Approximate values from a learned model for real and hypothetical materials (not calculations)

ML-r²SCAN+rVV10 with HSE06 band edges gives Im-3m Mo(111) on P312 SrGeTeO6(11-22) (remark: this method failed a lab check) an electron injection barrier of 0.78 eV.
ML-r²SCAN+rVV10 with HSE06 band edges gives a tetragonal CoPt(101) contact on hexagonal AlN(101̄0) (remark: this method failed a lab check) an electron injection barrier of 3.25 eV.
ML-r²SCAN+rVV10 with HSE06 band edges predicts that a cubic ScAl₃(100) contact on zinc-blende AlSb(100), fit 2 (remark: this method failed a lab check) has an electron injection barrier of 1.06 eV.
ML-r²SCAN+rVV10 with HSE06 band edges gives a cubic Fe(110) contact on monoclinic Ga₂O₃(100) (remark: this method failed a lab check) an electron injection barrier of 0.20 eV.
ML-r²SCAN+rVV10 with HSE06 band edges gives a cubic AuZn(110) contact on rhombohedral InF₃(101̄4), fit 2 (remark: this method failed a lab check) an electron injection barrier of 1.22 eV.
ML-r²SCAN+rVV10 with HSE06 band edges gives P63/mmc Co(0001) on R-3c TeO3(0001) (remark: this method failed a lab check) an electron injection barrier of -0.12 eV.
ML-r²SCAN+rVV10 with HSE06 band edges predicts that I4/mmm Pt2Si(101) on Fm-3m PbS(100) (remark: this method failed a lab check) has an electron injection barrier of 0.04 eV.
ML-r²SCAN+rVV10 with HSE06 band edges gives Cmcm CaAg(010) on I-43m Li3NbO4(110) (remark: this method failed a lab check) an electron injection barrier of 0.51 eV.
ML-r²SCAN+rVV10 with HSE06 band edges predicts that P42/nmc Nb4O5(100) on P63/mmc BaAgSb(0001) (remark: this method failed a lab check) has an electron injection barrier of 0.54 eV.
ML-r²SCAN+rVV10 with HSE06 band edges predicts that Fm-3m NiSi2(110) on P42/nmc ZrO2(100) (remark: this method failed a lab check) has an electron injection barrier of 1.46 eV.
ML-r²SCAN+rVV10 with HSE06 band edges gives a hexagonal CrSb(0001) contact on cubic CaO(100) (remark: this method failed a lab check) an electron injection barrier of 1.50 eV.
ML-r²SCAN+rVV10 with HSE06 band edges predicts that Cmcm HfGe2(010) on P-3m1 BaMg2P2(10-11) (remark: this method failed a lab check) has an electron injection barrier of 0.31 eV.
ML-r²SCAN+rVV10 with HSE06 band edges predicts that an orthorhombic V₃B₄(001) contact on tetragonal ZnSnP₂(101) (remark: this method failed a lab check) has an electron injection barrier of 1.01 eV.
ML-r²SCAN+rVV10 with HSE06 band edges predicts that P4/mbm Hf3Si2(100) on Ia-3 Sc2O3(100) (remark: this method failed a lab check) has an electron injection barrier of 1.04 eV.
ML-r²SCAN+rVV10 with HSE06 band edges predicts that a rhombohedral Pt₃Te₄(0001) contact on cubic C(111), fit 3 (remark: this method failed a lab check) has an electron injection barrier of 3.92 eV.
ML-r²SCAN+rVV10 with HSE06 band edges gives C2/m TaAs2(100) on Fm-3m CdF2(111) (remark: this method failed a lab check) an electron injection barrier of 0.31 eV.
ML-r²SCAN+rVV10 with HSE06 band edges gives a cubic CoSi₂(111) contact on orthorhombic SrGd₂O₄(001) (remark: this method failed a lab check; 4f levels left out) an electron injection barrier of 1.60 eV.
ML-r²SCAN+rVV10 with HSE06 band edges gives a bcc K(110) contact on rhombohedral Bi₂Se₃(0001) (remark: this method failed a lab check) an electron injection barrier of -1.01 eV.
ML-r²SCAN+rVV10 with HSE06 band edges gives a monoclinic Nb₆C₅(110) contact on cubic CdSe(111)A, fit 3 (remark: this method failed a lab check) an electron injection barrier of -0.11 eV.
ML-r²SCAN+rVV10 with HSE06 band edges gives a hexagonal PdTe(101̄0) contact on Y₂ZrO₅(110) (Cmc2₁) (remark: this method failed a lab check) an electron injection barrier of 3.11 eV.
ML-r²SCAN+rVV10 with HSE06 band edges predicts that a cubic ScAs(100) contact on cubic ZnS(111)A, fit 2 (remark: this method failed a lab check) has an electron injection barrier of 1.77 eV.
ML-r²SCAN+rVV10 with HSE06 band edges gives P6/mmm TaB2(10-11) on P2/c GdTaO4(001) (remark: this method failed a lab check; 4f levels left out) an electron injection barrier of 1.23 eV.
ML-r²SCAN+rVV10 with HSE06 band edges predicts that an orthorhombic LaRh(010) contact on cubic GaSb(110) (remark: this method failed a lab check) has an electron injection barrier of 0.54 eV.
ML-r²SCAN+rVV10 with HSE06 band edges gives P63/mmc V2AlC(0001) on I-4 ZnAl2Se4(001) (remark: this method failed a lab check) an electron injection barrier of 1.29 eV.